compound & method & remark & work of separation with slabs frozen at the interface geometry [J/m^2] \\
\hline
V$_3$Cr/a-ZrO$_2$ stack, with 4.5 O/nm² at the interface & ML-DFT-r2SCAN & a learned potential made the glass & 3.61 \\
Hf$_3$Rh/a-Al$_2$O$_3$ stack & ML-DFT-r2SCAN & a learned potential made the glass & 3.57 \\
crystalline Nb3YC4 on amorphous HfO2 with 7 O/nm² between them & ML-DFT-r2SCAN & a learned potential made the glass & 2.89 \\
crystalline Ru$_3$Pd/a-Al$_2$O$_3$ stack, with 4.5 O/nm² at the interface & ML-DFT-r2SCAN & a learned potential made the glass & 1.48 \\
HfSn/a-ZrO$_2$ stack & ML-DFT-r2SCAN & a learned potential made the glass & 2.08 \\
Co$_3$W/a-Al$_2$O$_3$ stack, with 7 O/nm² at the interface & ML-DFT-r2SCAN & a learned potential made the glass & 1.87 \\
MnIr/a-ZrO$_2$ stack & ML-DFT-r2SCAN & a learned potential made the glass & 2.42 \\
Nb$_3$Lu/a-SiO$_2$ stack & ML-DFT-r2SCAN & a learned potential made the glass & 2.76 \\
crystalline MoTaC2 on amorphous Al2O3 with 4.5 O/nm² between them & ML-DFT-r2SCAN & a learned potential made the glass & 2.13 \\
TaSc/a-ZrO$_2$ stack & ML-DFT-r2SCAN & a learned potential made the glass & 4.58 \\
W$_3$Sc/a-ZrO$_2$ stack & ML-DFT-r2SCAN & a learned potential made the glass & 4.00 \\
Hf3Zr on amorphous Al2O3 & ML-DFT-r2SCAN & a learned potential made the glass & 3.83 \\
crystalline Zr3AlC4 on amorphous Al2O3 & ML-DFT-r2SCAN & a learned potential made the glass & 2.93 \\
AlCr/a-SiO$_2$ stack & ML-DFT-r2SCAN & a learned potential made the glass & 0.69 \\
crystalline W$_3$Ta/a-ZrO$_2$ stack & ML-DFT-r2SCAN & a learned potential made the glass & 3.49 \\
crystalline Zr$_3$PtN$_4$/a-HfO$_2$ stack & ML-DFT-r2SCAN & a learned potential made the glass & 2.37 \\
crystalline MoTiN$_2$/a-ZrO$_2$ stack & ML-DFT-r2SCAN & a learned potential made the glass & 2.13 \\
SbW/a-HfO$_2$ stack, with 2 O/nm² at the interface & ML-DFT-r2SCAN & a learned potential made the glass & 1.16 \\
Ti$_3$Sn/a-Al$_2$O$_3$ stack & ML-DFT-r2SCAN & a learned potential made the glass & 1.63 \\
largely disordered LuY/a-ZrO$_2$ stack & ML-DFT-r2SCAN & a learned potential made the glass & 5.31 \\
crystalline TaNbPd$_2$/a-HfSiO$_4$ stack & ML-DFT-r2SCAN & a learned potential made the glass & 1.67 \\
largely disordered Pt$_3$La/a-ZrO$_2$ stack, with 2 O/nm² at the interface & ML-DFT-r2SCAN & a learned potential made the glass & 3.35 \\
Rh3Ti on amorphous SiO2 & ML-DFT-r2SCAN & a learned potential made the glass & 1.00 \\
Mo/a-HfSiO$_4$ stack & ML-DFT-r2SCAN & a learned potential made the glass & 1.69 \\
MoSc/a-Al$_2$O$_3$ stack & ML-DFT-r2SCAN & a learned potential made the glass & 3.77 \\
Au$_3$Ti/a-HfO$_2$ stack, with 2 O/nm² at the interface & ML-DFT-r2SCAN & a learned potential made the glass & 2.96 \\
crystalline WZr/a-ZrO$_2$ stack & ML-DFT-r2SCAN & a learned potential made the glass & 4.07 \\
crystalline CdRh/a-Al$_2$O$_3$ stack, with 2 O/nm² at the interface & ML-DFT-r2SCAN & a learned potential made the glass & 1.80 \\
crystalline Nb$_3$HfC$_4$/a-Al$_2$O$_3$ stack, with 4.5 O/nm² at the interface & ML-DFT-r2SCAN & a learned potential made the glass & 2.49 \\
TlY/a-HfO$_2$ stack & ML-DFT-r2SCAN & a learned potential made the glass & 2.72 \\
Zr$_3$Y/a-HfO$_2$ stack, with 2 O/nm² at the interface & ML-DFT-r2SCAN & a learned potential made the glass & 3.79 \\
largely disordered BaLa/a-Al$_2$O$_3$ stack & ML-DFT-r2SCAN & a learned potential made the glass & 3.13 \\